Estimated by a model fitted to DFT

Q: What does ML-predicted HSE06 give for Ag on Y's site next to a vacancy of O in cubic Y2O3 (Ia-3) (remark: shallow levels aren't counted)?
A: The transition level below conduction band (0/-1) is 1.83 eV.

Task: estimate the ML-predicted HSE06 result for the Mg–Be complex (Mg_Si–Be_Si) in sinoite (Si2N2O) (remark: shallow levels aren't counted).
Answer: transition level below conduction band (-3/-4) 2.97 eV

Task: estimate the surrogate HSE06 result for the Se–Mg complex (Se_O–Mg_Sn) in rutile SnO2 (remark: shallow levels aren't counted).
Answer: transition level below conduction band (-1/-2) 0.63 eV

Q: What does ML-predicted HSE06 give for Cl on N's site next to O on N's site in wurtzite AlN (P63mc) (remark: shallow levels aren't counted)?
A: The transition level below conduction band (+1/-1) is 0.4 eV.

Task: estimate the estimated HSE06 result for Sn on Si's site next to Te on O's site in α-quartz SiO2 (P3221) (remark: shallow levels aren't counted).
Answer: transition level below conduction band (+1/0) 5.61 eV

Q: What does estimated HSE06 give for Ge on Zn's site next to interstitial vanadium (V, which isn't a vacancy) in wurtzite ZnO (P63mc) (remark: shallow levels aren't counted)?
A: The transition level below conduction band (+3/+2) is 1.03 eV.

Task: estimate the estimated HSE06 result for La on Hf's site next to W on Zr's site in HfZrO4 (Pc) (an ordered alloy) (remark: shallow levels aren't counted).
Answer: transition level below conduction band (+2/+1) 5.16 eV

Task: estimate the ML-estimated HSE06 result for the Si–In complex (Si_O–In_Hf) in baddeleyite-type HfO2 (remark: shallow levels aren't counted).
Answer: transition level below conduction band (+5/+3) 3.51 eV

Task: estimate the surrogate HSE06 result for Li on Si's site next to Si on C's site in 4H-SiC (P63mc) (remark: shallow levels aren't counted).
Answer: transition level below conduction band (+4/+3) 3.13 eV

Task: estimate the estimated HSE06 result for Ca on Zr's site next to Se on O's site in monoclinic ZrO2 (P21/c) (remark: shallow levels aren't counted).
Answer: transition level below conduction band (0/-2) 2.93 eV

Task: estimate the ML-predicted HSE06 result for Ag on Ga's site next to Sc on Ga's site in wurtzite GaN (P63mc) (remark: shallow levels aren't counted).
Answer: transition level below conduction band (-1/-2) 1.61 eV

Q: What does ML-HSE06 give for the Zn–Hf complex (Zn_Mo–Hf_Mo) in molybdenite (MoS2) (P6_3/mmc, #194) (remark: shallow levels aren't counted)?
A: The transition level below conduction band (0/-1) is 1.38 eV.

Q: What does estimated HSE06 give for the Si–Al complex (Si_O–Al_In) in c-In2O3 (remark: shallow levels aren't counted)?
A: The transition level below conduction band (+6/+4) is 1.19 eV.

Task: estimate the surrogate HSE06 result for Mo on Ga's site next to interstitial Li in beta-Ga2O3 (C2/m) (remark: shallow levels aren't counted).
Answer: transition level below conduction band (+2/+1) 1.46 eV